Estimated by a model fitted to DFT

* zircon-type HfSiO4, complex of substitutional N on the O site and substitutional Ti on the Si site: surrogate HSE06 pairing energy (isolated defects minus complex) for N_{O}••••• + Ti_{Si}× → (N_{O}-Ti_{Si})••••• 0.77 eV
* h-BN (space group P6_3/mmc, #194), complex of substitutional Ca on the B site and substitutional Ta on the B site: ML-estimated HSE06 pairing energy (isolated defects minus complex) for E_F = E_v + E_g/2 2.26 eV